Machine-learning estimates, not calculations

| Formula | Space group | Case | Functional | Remark | Result |
|---|---|---|---|---|---|
| alpha-Al2O3 | R-3c | Li on Al's site next to a vacancy of Al | ML-HSE06 | shallow levels aren't counted | ε(+3/+2) measured down from the conduction band edge 8.03 eV |
| 4H-SiC | - | C on the Si site next to Ga in place of one C atom | ML-predicted HSE06 | - | energy lowering upon pairing, C_Si(0) + Ga_C(+2) → C_Si–Ga_C(+2) 2.11 eV |
| silicon | - | Ge replacing a Si atom beside Cr replacing a Si atom | estimated HSE06 | - | complex binding energy with E_F at the valence band's top 0.12 eV |
| wurtzite AlN | - | Co interstitial beside substitutional Fe on the Al sublattice | ML-estimated HSE06 | - | neutral-state association energy 2.47 eV |